# ML estimates for materials that may not exist

Q: What does an ML model of a dielectric-dependent hybrid + spin-orbit coupling give for an Y0.5Bi0.5Al0.5Lu0.5O3/Sr0.5Ca0.5SnO3 heterostructure on a (001) SrTi0.75Ge0.25O3 substrate (remark: this method failed a lab check)?
A: The Ec(Sr0.5Ca0.5SnO3) - Ec(Y0.5Bi0.5Al0.5Lu0.5O3) is -1.00 eV.

Task: estimate the ML-r2SCAN+D3 result for a-Ge18Sb13Al15Te47Se7 (remark: a learned potential made the glass).
Answer: energy of formation (E_form) -0.17 eV/atom